Properties predicted by machine learning for real and hypothetical materials (not simulated directly).

We ran ML-DFT-r2SCAN on bismuth sulfide (Bi₂S₃) (space group I4̄3d) and found that its ε∞ (r2SCAN) is 10.6.
When H solute in Pt at 900 K is calculated with ML-DFT-r2SCAN, the grain boundary segregation free energy is -0.11 eV.
When a Te-for-Sb substitution (Te_Sb) in La₃SbO₃ (space group C2/m) is calculated with ML-r2SCAN with HSE06 band edges (remark: further charges may be stable), the trap level Et − Ev (1+/0) is 0.72 eV.
We ran ML-r2SCAN with HSE06 band edges on a Ce-for-Cd substitution (Ce_Cd) in magnesium cadmium zinc telluride (Mg₂CdZnTe₄) (space group I4̄2m) (growth conditions most conducive to defect formation) (remark: further charges may be stable) and found that its formation energy with the Fermi level at midgap is 1.42 eV.